Machine-learning estimates, not calculations

Formula	Theory	Remark	Result
W(110) on RuO2(110) (rutile structure)	ML-r2SCAN+rVV10	this method has passed no lab check, and failed one on pairs that react	separation work 4.13 J m-2
cubic ZnS(100)/tetragonal ZnGa2Se4(100) interface	ML-r2SCAN+rVV10	-	ideal work of separation (W_sep) 1.04 J m-2
tetragonal Sr2TiO4(110)/hexagonal SrAs(10-10) interface	ML-r2SCAN+rVV10	-	ideal work of separation (W_sep) 1.2 J m-2
P63/mcm Y5Si3(10-10) on Fddd InOF(101)	ML-r2SCAN+rVV10	this method failed a lab check: work of separation	ideal work of separation (W_sep) 3.29 J m-2
hexagonal Ti(10-10)/orthorhombic ThSe2(101) interface	ML-r2SCAN+rVV10	this method failed a lab check: work of separation	ideal work of separation (W_sep) 2.24 J m-2
Sn(100) on Si2N2O(010) (sinoite structure)	ML-r2SCAN+rVV10	this method failed its lab check	separation work 1.12 J m-2
P-6m2 GaSe(0001) on Cmcm La3TaO7(110)	ML-r2SCAN+rVV10	-	ideal work of separation (W_sep) 0.3 J m-2
hexagonal ZrB2(10-11)/cubic CdF2(110) interface	ML-r2SCAN+rVV10	this method failed a lab check: work of separation	ideal work of separation (W_sep) 1.91 J m-2
P63/mmc GaSe(0001) on Pmn21 Ag3AsS4(010)	ML-r2SCAN+rVV10	-	ideal work of separation (W_sep) 0.28 J m-2
Os(0001) on NaCl(110) (rock salt structure)	ML-r2SCAN+rVV10	this method failed a lab check: a work of adhesion's change between two substrates	separation work 0.61 J m-2
cubic HfRu(110)/cubic SrHg(111) interface	ML-r2SCAN+rVV10	-	ideal work of separation (W_sep) 2.04 J m-2
YF3(111) (β-YF3 structure)/TiN(001) interface	ML-r2SCAN+rVV10	this method failed a lab check: a work of adhesion's change between two substrates	separation work 0.77 J m-2